A fitted model's guesses for materials that may not exist (not calculations):

Y5Bi2As2 in Cmce was studied in ML-r2SCAN, where its Fermi-level density of states equals 0.596 per eV per atom. Y<sub>3</sub>InN<sub>4</sub> in P2/c, #13 was studied in ML-r2SCAN, where its maximum phonon frequency equals 611 cm⁻¹. Within ML-r2SCAN, SrBa<sub>2</sub>In<sub>3</sub> in P4/mmm, #123 is found to have an imaginary part of the dielectric constant due to interband transitions at 0.75 eV of 25.2. Within ML-r2SCAN, RuCuZn<sub>6</sub> in Cmmm, #65 is found to have a maximum phonon frequency of 251 cm⁻¹. Within ML-r2SCAN, SrOLa<sub>2</sub>Pt in P4/mmm, #123 is found to have a reflectance at a wavelength of 650 nm of 50.3 %. Within ML-r2SCAN, LiRu2O6 in P42/mnm is found to have a C66 of 156.8 GPa. Within ML-r2SCAN, the (001) surface of Ag<sub>6</sub>Zn<sub>7</sub> in I4/mmm, #139 is found to have an average surface stress (f<sub>xx</sub> + f<sub>yy</sub>)/2 (positive in tension) of 0.91 N/m. Within ML-r2SCAN, InPd2Bi in Fm-3m is found to have a universal anisotropy index (5G_V/G<sub>R</sub> + K<sub>V</sub>/K<sub>R</sub> − 6) of 1.27.